Machine-learning estimates, not calculations

Crystal; Space group; System; Functional; Result
LaAlO3; -; Pd_i^+2, rhombohedral; ML-estimated HSE06; migration enthalpy 2.27 eV
ZrSiO4; I41/amd; Pd_int in the +3 charge state, zircon-type; ML-estimated r2SCAN; long-range migration barrier 0.8 eV
SiC; -; 0 state of interstitial Cu atoms, 4H; ML-estimated r2SCAN; migration barrier 0.97 eV
YF3; Pnma; interstitial nitrogen diffusion, orthorhombic, charge +3; ML-r2SCAN; diffusion barrier 1.01 eV
GaP; F-43m; Re migration by the interstitial mechanism, zinc-blende, charge 0; ML-predicted r2SCAN; migration energy 0.91 eV
C; -; substitutional Sb on the C sublattice diffusing with a C vacancy [-2], diamond-cubic; ML-r2SCAN; migration barrier 9.33 eV
Ga2O3; C2/m; interstitial Co atom with charge +2, β-phase; estimated r2SCAN; activation energy for migration 0.37 eV
AlAs; F-43m; Ga(Al) diffusing via V(Al) in charge state -3, zinc-blende; ML-predicted r2SCAN; long-range migration barrier 1.97 eV
HfO2; -; Fe_int(+2), monoclinic; surrogate HSE06; kinetic barrier to long-range diffusion 3.55 eV
SnO2; -; diffusing Te interstitials in charge state +6, rutile; estimated r2SCAN; hopping barrier for long-range diffusion 1.97 eV
GaAs; F-43m; vanadium migration by the interstitial mechanism, zinc-blende, charge 0; estimated hybrid DFT (HSE06); migration barrier 1.16 eV
TiO2; I41/amd; Re atom at an interstitial site [+5], anatase; ML-predicted r2SCAN; hopping barrier for long-range diffusion 2.2 eV
bixbyite Sc2O3; -; Mo in interstitial configuration carrying total charge +3; surrogate r2SCAN; migration enthalpy 2.25 eV
GeO2; P42/mnm; diffusing Br interstitials in charge state +1, rutile; ML-r2SCAN; hopping barrier for long-range diffusion 0.59 eV
LiTaO3; R3c; Ge interstitial in charge state 0, rhombohedral; estimated r2SCAN; rate-limiting migration barrier 0.86 eV
α-Al2O3; -; Cr(i) [+2]; ML-r2SCAN; migration enthalpy 3.87 eV